Pt on ZnO(000-1) was studied in ML-r2SCAN with HSE06 band edges (remark: this method failed a lab check), where its Schottky barrier height for electrons equals 0.5 eV.
MnNbF6 (Fm-3m) was studied in ML-r2SCAN+U, where its electron effective mass equals 21 m0.
Within ML-r2SCAN with HSE06 band edges, a Tm vacancy in TmSc3O6 (R3) (Δμ at the growth limit of lowest defect ΔHf) (remark: further charges may be stable) is found to have a formation energy (EF = Eg/2) of 1.1 eV.
Hg2W2O7 (P-1) was studied in ML-r2SCAN+rVV10, where its K0 equals 60 GPa.
Within ML-r2SCAN+rVV10, ZnGa2Te4 (I-4) is found to have a r2SCAN-BTE orientationally averaged lattice thermal conductivity at 300 K in the isotopically pure limit of 6 W m-1 K-1.
Within ML-r2SCANh, La4As2O9 (P1) (remark: without LO-TO splitting) is found to have a highest Γ-point phonon frequency of 752 cm-1.
Cu(001) on LaScO3(001) (orthorhombic perovskite structure) was studied in ML-r2SCAN+rVV10 with HSE06 band edges, where its Schottky barrier height for electrons equals 2.3 eV.
Cd0.4375Mg0.5625S0.9375Se0.0625/Cd0.3125Mg0.6875Se on ZnTe(001) was studied in ML-HSE06 + SOC (remark: this method failed a lab check), where its valence band step from Cd0.3125Mg0.6875Se to Cd0.4375Mg0.5625S0.9375Se0.0625 equals -0.3 eV.
Pbam Bi2Al4O9(010) on Pm-3m LaPd3(100) was studied in ML-r2SCAN+rVV10 (remark: this method failed a lab check), where its work of separation (WoS) equals 1.7 J m⁻².
the InGaAs (In content 93.75%)–gallium arsenide heterointerface, strained to In0.0625Al0.9375As0.875Sb0.125 (001) was studied in ML-HSE06 + SOC (remark: this method failed a lab check), where its conduction band step from In0.9375Ga0.0625As to GaAs equals 0.5 eV.
Within ML-r2SCAN and HSE06, MgHg2CdSe4 (C2) is found to have an ε(0) of 13.
the a-ZrO2/crystalline ZrNbC2 interface was studied in ML-DFT (r2SCAN) (remark: a learned potential made the glass), where its work of adhesion Wad for rigid separation equals 1.9 J m⁻².
KCuF6 (C2/m) was studied in ML-DFT (r2SCAN), where its ε(0) equals 7.
Within ML-HSE06 + SOC, GaAs0.9375Sb0.0625/AlAs0.125P0.6875Sb0.1875 on Zn0.625Cd0.375Se(001) (remark: this method failed a lab check) is found to have a valence band step from AlAs0.125P0.6875Sb0.1875 to GaAs0.9375Sb0.0625 of 0.5 eV.
A (100) slab of Ta25TiNb4Ge7 (Pm-3n) was studied in ML-r2SCAN+rVV10, where its vacuum work function equals 4.0 eV.
AcTh3Ru4 (Pmma) was studied in ML-DFT (r2SCAN), where its estimated electronic band gap equals 0.0 eV.
A (110) slab of ordered SnSe0.75S0.25 (Pmn2_1) (from the bulk band edges) was studied in ML-hybrid DFT (HSE06), where its valence band maximum below the vacuum level equals 4.6 eV.
Within ML-DFT (r2SCAN), the (100) surface of La6Ru2Rh (C2/m) is found to have an oxygen adsorption energy calculated with the r²SCAN functional of -3.0 eV.
Sr3SmRhO6 (R-3c) was studied in ML-DFT (r2SCAN) (remark: 4f levels left out), where its estimated electronic band gap equals 2.6 eV.
Within ML-r2SCAN+rVV10, potassium niobate (010) [Amm2] grown on BaNbO3(100) [Pm-3m] (remark: this method failed a lab check) is found to have a work of separation (WoS) of 1.5 J m⁻².
V3Sb(100) [Pm-3n] grown on iridium trifluoride (01-12) [R-3c] was studied in ML-r2SCAN+rVV10 (remark: this method failed a lab check), where its work of separation (WoS) equals 3.4 J m⁻².
Na6HfNiB2Os3O21 (P2_1/c) was studied in ML-hybrid DFT (HSE06), where its ε∞ equals 4.4.
MoBeTe (P6_3/mmc) was studied in ML-DFT (r2SCAN), where its shear modulus equals 27 GPa.
amorphous SiO2/HfO2 with a mixed-oxide dipole layer (75% Ti, 25% Gd) was studied in ML-DFT (r2SCAN) (remark: a learned potential made the glass; this method failed a lab check; the HfO2 is largely crystalline), where its gate threshold voltage shift equals -0.14 V.
the a-Al2O3/Mo3Re interface was studied in ML-DFT (r2SCAN) (remark: a learned potential made the glass), where its work of adhesion Wad for rigid separation equals 2.4 J m⁻².
C14H16N4S2Ge (P-1) was studied in ML-r2SCAN+rVV10, where its electron effective mass equals 5 m0.
Fr2KAl3F12 (R-3m) was studied in ML-DFT (r2SCAN), where its electron effective mass equals 0.5 m0.
Within ML-DFT (r2SCAN), Mg16Bi3As (Cm) is found to have a plasma frequency of 3.5 eV.
La6Co2N (P2_1/c) was studied in ML-DFT (r2SCAN), where its formation energy equals -0.3 eV atom⁻¹.
Eu at the Li position in Li3PO4 (Pmn2_1) was studied in ML-r2SCAN with HSE06 band edges (remark: further charges may be stable), where its (+/0) CTL above the VBM equals 6.2 eV.
ScTaLi4Ga2 (I-4) was studied in ML-DFT (r2SCAN), where its shear modulus equals 32 GPa.
As8Ge38Se54 glass was studied in ML-r2SCAN+D3 (remark: a learned potential made the glass), where its energy of formation per atom equals -0.1 eV atom⁻¹.